ML estimates for known or invented materials.

We ran ML-r2SCAN+U on Fr<sub>2</sub>CoMo<sub>3</sub>F<sub>15</sub> (Pmm2) and found that its vibrational free energy (50 K) is 47.1 meV/atom.

When Ca<sub>2</sub>SiO<sub>4</sub> (dicalcium silicate) (Imma) is calculated with ML-r²SCAN, the vibrational free energy (50 K) is 76.5 meV/atom.

We ran ML-r²SCAN on MgBe2P2 (P-3m1) and found that its vibrational free energy (50 K) is 62.1 meV/atom.

When Ba<sub>5</sub>SeS<sub>4</sub> (I4/mmm) is calculated with ML-r²SCAN, the vibrational free energy (50 K) is 22.0 meV/atom.

We ran ML-r2SCAN+rVV10 on Tl<sub>2</sub>Ga<sub>2</sub>Ge<sub>3</sub>Te<sub>10</sub> (I-42d) and found that its vibrational free energy (50 K) is 17.5 meV/atom.

When AgGaPo<sub>2</sub> (P3m1) is calculated with ML-r²SCAN, the vibrational free energy (50 K) is 13.7 meV/atom.

We ran ML-r²SCAN on Sr7Fe24Si14GeC (I-4m2) and found that its vibrational free energy (50 K) is 41.2 meV/atom.

When Ba<sub>5</sub>Se<sub>4</sub>Te (Immm) is calculated with ML-r2SCAN+rVV10, the vibrational free energy (50 K) is 16.1 meV/atom.

We ran ML-r²SCAN on Nb<sub>2</sub>P (Amm2) and found that its vibrational free energy (50 K) is 42.9 meV/atom.

We ran ML-r²SCAN on Hf<sub>5</sub>Ti<sub>6</sub>Zn<sub>2</sub>Sb<sub>5</sub> (P6<sub>3</sub>/mcm) and found that its vibrational free energy (50 K) is 29.4 meV/atom.

When Ca4Mg4Zn6Ru (P21/m) is calculated with ML-r²SCAN, the vibrational free energy (50 K) is 26.8 meV/atom.

We ran ML-r²SCAN on GdYV<sub>2</sub>O<sub>8</sub> (I-4m2) and found that its vibrational free energy (50 K) is 71.1 meV/atom.

When Ba<sub>4</sub>Ge<sub>4</sub>AsP<sub>7</sub>O<sub>32</sub> (C2/m) is calculated with ML-r2SCAN+U, the vibrational free energy (50 K) is 88.6 meV/atom.

We ran ML-r²SCAN on Hf<sub>2</sub>Zr<sub>2</sub>SiGe<sub>3</sub> (P2<sub>1</sub>/m) and found that its vibrational free energy (50 K) is 34.3 meV/atom.

When BaZn<sub>2</sub>TeO<sub>6</sub> (I-4m2) is calculated with ML-r²SCAN, the vibrational free energy (50 K) is 61.0 meV/atom.

When YSn (Cmcm) is calculated with ML-r²SCAN, the vibrational free energy (50 K) is 21.9 meV/atom.